Estimates from a network trained on simulations for known or invented materials.

ML-HSE run on trigonal Ag2InAlO4 (P-3m1), vacancy on the O sublattice (VO) (remark: further charges may be stable) finished: (+/0) donor level above the valence band = 1.09 eV
ML-r²SCAN run on monoclinic CaLaB3O7 (P21), (210) slab finished: γ_surf = 0.89 J m-2
ML-r²SCAN run on amorphous SiO2/HfO2 stack with a layer of lead oxide (remark: a learned potential made the glass; this method failed a lab check; the HfO2 is largely crystalline) finished: threshold voltage shift ΔVth = -0.914 V
ML-r²SCAN run on Mo2N on InAlP2(110) finished: interface energy = 1.17 J m-2